| Formula | Symmetry | Case | Theory | Remark | Result |
|---|---|---|---|---|---|
| Pa2AlC | P63/mmc | - | ML-DFT (r2SCAN) | - | shear modulus G 49 GPa |
| BiScO3 | P21/c | (1 0 0)-oriented surface, from the bulk band edges | ML-DFT (r2SCAN) | - | IP 5.1 eV |
| AcSb3O9 | Cmcm | (1 0 0)-oriented surface, from the bulk band edges | ML-hybrid DFT (HSE06) | - | IP 8.5 eV |
| Hf3Pd4Sb4 | I-42m | Sb vacancy | ML-hybrid DFT (HSE06) | further charges may be stable | ε(0/1+) − Ev 0.4 eV |
| amorphous Sb89Al11 oxide | - | - | ML-hybrid DFT (HSE06) | a learned potential made the glass | estimated bandgap with tail states 3.5 eV |
| glassy YSiAlOxNy (Y:Si:Al = 57:35:8, O:N = 66:34) | - | - | ML-r2SCAN with HSE06's shift | a learned potential made the glass; this method failed a lab check | estimated Eg (Tauc) 4.2 eV |
| CoTe2F10 | C2/c | (010) surface, from the bulk band edges | ML-hybrid DFT (HSE06) | - | IP 8.5 eV |
| Sr2In2O5 | C2/m | bromine-for-oxygen substitution (Br_O) | ML-r2SCAN with HSE06 band edges | further charges may be stable | ε(0/1+) − Ev 3.0 eV |
| ordered Ba0.5Ca0.5SnF4 | P-1 | - | ML-hybrid DFT (HSE06) | - | optical permittivity ε_opt 2.8 |
| Mg2VGa3As2O14 | Cm | (0 1 0)-oriented surface, from the bulk band edges | ML-hybrid DFT (HSE06) | - | IP 8.5 eV |
| interface between Nb3Pt and Si(001), with B segregation | - | - | ML-r2SCAN with HSE06 band edges | this method failed a lab check | Ec − EF at the interface 0.4 eV |
| stack of two SbI3 monolayers | - | - | ML-r2SCAN+rVV10 | this method failed a lab check | energy per unit area required to separate the layers 0.19 J m⁻² |